Surrogate-model predictions

[estimated r2SCAN+rVV10] Fd-3m TiW(111) [bcc (111)] on I41md TaAs(101): work of separation per unit area = 3.76 J/m2
[estimated r2SCAN+rVV10] P63/mmc Ru(10-11) on C2/m MgV2O6(001) (remark: this method failed a lab check: work of separation): work of separation per unit area = 1.6 J/m2
[estimated r2SCAN+rVV10] tetragonal BaNb4O6 (001)/cubic ScAl3 (111): work of separation per unit area = 1.45 J/m2
[estimated r2SCAN+rVV10] tetragonal Ti4O5 (100)/orthorhombic ZrSi (111): work of separation per unit area = 2.24 J/m2
[estimated r2SCAN+rVV10] F-43m CdS(110) on P-4m2 HgCdTe2(100) [zincblende (110)]: work of separation per unit area = 0.3 J/m2
[estimated r2SCAN+rVV10] rhombohedral Y2C (10-14)/face-centered cubic Pt (110): work of separation per unit area = 4.46 J/m2
[estimated r2SCAN+rVV10] monoclinic HfTe3 (001)/orthorhombic Y4C5 (010): work of separation per unit area = 1.58 J/m2
[estimated r2SCAN+rVV10] P63/mmc V2GaC(0001) on Pnnm RuSb2(010) (remark: this method failed a lab check: work of separation): work of separation per unit area = 2.99 J/m2
[estimated r2SCAN+rVV10] Pmmn TaNi3(001) on I4/m Ga2Te5(101) (remark: this method failed a lab check: work of separation): work of separation per unit area = 2.64 J/m2
[estimated r2SCAN+rVV10] tetragonal Pd4S (100)/hexagonal Zr (0001): work of separation per unit area = 4.72 J/m2
[estimated r2SCAN+rVV10] rhombohedral NiS (02-21)/cubic CoAl (110): work of separation per unit area = 2.48 J/m2
[estimated r2SCAN+rVV10] orthorhombic Pd7Se4 (110)/orthorhombic RuAs2 (001) (remark: this method failed a lab check: work of separation): work of separation per unit area = 2.42 J/m2